Neural-network predictions (not first-principles results).

We ran ML-r2SCAN on trisilver arsenate (Ag<sub>3</sub>AsO<sub>4</sub>) (Pmn2<sub>1</sub>) and found that its m<sub>e</sub>* is 0.32 m_e.

We ran ML-r2SCAN+rVV10 on a bilayer of HfNbS<sub>4</sub> (remark: this method failed a lab check) and found that its interlayer separation energy is 0.325 J m-2.